F6NiSr (No. 166), Li_Sr; ML-r2SCAN with HSE06 band edges (remark: further charges may be stable); transition level above valence band (0/-1): 1.14 eV
Zn3Se2S (Cc), Cl on S's site; ML-HSE06 (remark: further charges may be stable); transition level above valence band (0/-1): 2.77 eV
AgBaLaSe2Te (No. 63), N_Te; ML-HSE06 (remark: further charges may be stable); transition level above valence band (0/-1): 0.21 eV
MoS4W (No. 35), H_i; ML-HSE06 (remark: further charges may be stable); transition level above valence band (0/-1): 1.27 eV
BaN2O2Si2 (No. 60), Ce_Ba; ML-r2SCAN with HSE06 band edges (remark: further charges may be stable); transition level above valence band (0/-1): 4.47 eV
rhombohedral samarium oxide fluoride, C_O; ML-r2SCAN with HSE06 band edges (remark: further charges may be stable; 4f levels left out); transition level above valence band (0/-1): 3.36 eV
magnesium wolframate (No. 13), Nb_W; ML-r2SCAN with HSE06 band edges (remark: further charges may be stable); transition level above valence band (0/-1): 1.11 eV
Mg3N4SrTi (No. 88), Ni_Mg; ML-DD-RSH-CAM (remark: further charges may be stable); transition level above valence band (0/-1): 2.93 eV
Ga2GeS (No. 122), B_Ge; ML-r2SCAN with HSE06 band edges (remark: further charges may be stable); transition level above valence band (0/-1): 0.02 eV
Al2MgSe4 (No. 111), V_Se; ML-DD-RSH-CAM (remark: further charges may be stable); transition level above valence band (0/-1): 3.05 eV
As8Be7Mg5 (No. 6), As_i; ML-HSE06 (remark: further charges may be stable); transition level above valence band (0/-1): 0.36 eV
CdTe2Zn (No. 160), Li_Zn; ML-r2SCAN+rVV10 with HSE06 band edges (remark: further charges may be stable); transition level above valence band (0/-1): 0.05 eV
BaAu3GaS4 (C2/m), Ba vacancy; ML-HSE06 (remark: further charges may be stable); transition level above valence band (0/-1): 0.07 eV
N3NaZr2 (No. 12), C_N; ML-DD-RSH-CAM (remark: further charges may be stable); transition level above valence band (0/-1): 0.84 eV
Ca2O8Se3 (No. 2), N_O; ML-r2SCAN with HSE06 band edges (remark: further charges may be stable); transition level above valence band (0/-1): 2.19 eV
ScBO3 (R-3c), Be on B's site; ML-DD-RSH-CAM (remark: further charges may be stable); transition level above valence band (0/-1): 2.35 eV